| crystal | symmetry | system | method | remark | result |
|---|---|---|---|---|---|
| Fr2CaCl4 | I4/mmm | (100) facet | ML-DFT-r2SCAN | - | surface energy 0.2 J/m2 |
| Bi2W2O9 | Pbcn | interstitial H | an ML model of the study of a defect (r²SCAN, against HSE06's band edges) | further charges may be stable | defect's formation energy in mid-gap, under the growth that favours it -0.3 eV |
| melt-quenched amorphous Si21.1Ta11.9O57.7N9.4 | - | - | ML-DFT-r2SCAN | a learned potential made the glass | formation energy -2.6 eV/atom |
| Al | P63/mmc | dilute solid solution of bismuth | ML-DFT-r2SCAN | - | heat of solution from its element 1.8 eV |
| SrMg2Ag3 | Cmcm | - | ML-DFT-r2SCAN | - | phonon-limited resistivity at 300 K 16 μΩ cm |
| melt-quenched amorphous SnSe4 | - | - | ML-r²SCAN+rVV10 | a learned potential made the glass | formation energy -0.1 eV/atom |
| Al2In5Ga3N10 | Pna21 | - | ML-DFT-r2SCAN | without LO-TO splitting | top optical phonon 742 cm-1 |
| RbNa3La4Pb4Br18Cl6 | P-1 | - | ML-r²SCAN+rVV10 | - | mean electron mass 10 m_e |